Neural-network predictions for possibly hypothetical materials (not calculations)

Task: estimate the ML-r2SCAN+rVV10 result for Ba3Y3CuAg2Te9 [P21] (at 300 K).
Answer: phonon frequency below which 90% of the heat is carried 78 cm^-1

Q: What does ML-r²SCAN give for AuRhTe [F-43m] (T/K = 300)?
A: The phonon frequency below which 90% of the heat is carried is 115 cm^-1.

Q: What does ML-r²SCAN give for lanthanum scandate [Pnma] (T/K = 300)?
A: The phonon frequency below which 90% of the heat is carried is 252 cm^-1.

Task: estimate the ML-r²SCAN result for Sr5Pt2O9 [P321] (T/K = 300).
Answer: phonon frequency below which 90% of the heat is carried 142 cm^-1

Task: estimate the ML-r²SCAN result for BaGe2AsP [P21/c] (at 300 K).
Answer: phonon frequency below which 90% of the heat is carried 93 cm^-1

Task: estimate the ML-r2SCAN+U result for Ba3YFeO6 [R-3c] (at 300 K).
Answer: phonon frequency below which 90% of the heat is carried 185 cm^-1

Q: What does ML-r²SCAN give for SrIn2F8 [C2/m] (T/K = 300)?
A: The phonon frequency below which 90% of the heat is carried is 229 cm^-1.

Task: estimate the ML-r2SCAN+rVV10 result for KNdSn4Se7S4 [C2/c] (T/K = 300).
Answer: phonon frequency below which 90% of the heat is carried 101 cm^-1

Q: What does ML-r2SCAN+rVV10 give for ZrSi2SnTe4Se [P1] (at 300 K)?
A: The phonon frequency below which 90% of the heat is carried is 74 cm^-1.

Q: What does ML-r²SCAN give for TaSb3O8 [P-1] (at 300 K)?
A: The phonon frequency below which 90% of the heat is carried is 228 cm^-1.

Q: What does ML-r2SCAN+U give for VMoF8 [C2/m] (T/K = 300)?
A: The phonon frequency below which 90% of the heat is carried is 330 cm^-1.

Task: estimate the ML-r²SCAN result for YScO2Se [Cmc21] (T/K = 300).
Answer: phonon frequency below which 90% of the heat is carried 362 cm^-1

Task: estimate the ML-r²SCAN result for CaAlB3O7 [Cmme] (at 300 K).
Answer: phonon frequency below which 90% of the heat is carried 530 cm^-1

Task: estimate the ML-r²SCAN result for CuLa5Te8 [F-43m] (T/K = 300).
Answer: phonon frequency below which 90% of the heat is carried 70 cm^-1

Q: What does ML-r2SCAN+U give for CaMg14ZnO16 [Pmmm] (at 300 K)?
A: The phonon frequency below which 90% of the heat is carried is 268 cm^-1.

Task: estimate the ML-r²SCAN result for tetragonal inverse spinel magnesium orthostannate (T/K = 300).
Answer: phonon frequency below which 90% of the heat is carried 127 cm^-1